{"formula": "Al3AuSr", "sg": "I4mm, tetragonal", "xc": "ML-DFT-r2SCAN", "remark": "without LO-TO splitting", "highest-frequency Γ mode without LO–TO splitting [cm-1]": 303}
{"formula": "YRh5/O-terminated diamond (111) stack", "xc": "ML-r2SCAN with HSE06 band edges", "remark": "this method failed a lab check", "n-type Schottky barrier [eV]": 4.11}
{"formula": "SrGeSb2", "sg": "I-42d", "xc": "ML-HSE06+D3", "predicted band gap Eg [eV]": 0.11}
{"formula": "Au3Ba2Ga4Sb", "sg": "P-4m2, tetragonal", "xc": "ML-DFT-r2SCAN", "enthalpy of formation [eV atom⁻¹]": -0.61}
{"formula": "Ge2SSe3Y6", "sg": "C2/m, monoclinic", "case": "(100)-oriented surface", "xc": "ML-r2SCAN+rVV10", "WF [eV]": 3.02}
{"formula": "glassy C60Al23N17 (mass density 1.643 g cm⁻³)", "xc": "ML-r2SCAN+rVV10", "remark": "a learned potential made the glass", "Young's modulus [GPa]": 111}
{"formula": "Gd2PdO2Se2", "sg": "C2/m", "case": "(001) surface", "xc": "ML-DFT-r2SCAN", "ionization potential (IP) [eV]": 5.65}
{"formula": "BaRu2Sb2", "sg": "I4/mmm, tetragonal", "case": "(100)-oriented surface", "xc": "ML-DFT-r2SCAN", "r²SCAN adsorption energy of CO [eV]": -2.63}
{"formula": "amorphous Mg55S45 oxide", "xc": "an ML model of a learned potential", "density ρ [g/cm^3]": 2.99}
{"formula": "Si3HgC6", "sg": "C2221", "xc": "ML-DFT-r2SCAN", "static dielectric constant ε0": 13.0}
{"formula": "O7SrTcTiZr", "sg": "P2_1, monoclinic", "case": "titanium-site scandium (ScTi), under the most favorable growth conditions for the defect", "xc": "ML-r2SCAN with HSE06 band edges", "remark": "further charges may be stable", "formation energy with the Fermi level at midgap [eV]": 0.16}
{"formula": "Fm-3m AgBr(100) on P63mc ZnO(0001)A", "xc": "ML-r2SCAN+rVV10", "remark": "this method failed a lab check", "work of interfacial separation [J/m2]": 1.09}